* Cu$_{2}$MgSe$_{4}$Sn (I$\bar{4}$), nitrogen substituting for selenium (N$_{\mathrm{Se}}$): ML-r2SCAN with HSE06 band edges (remark: further charges may be stable) transition level ε(0/-1) measured from the VBM 0.1 eV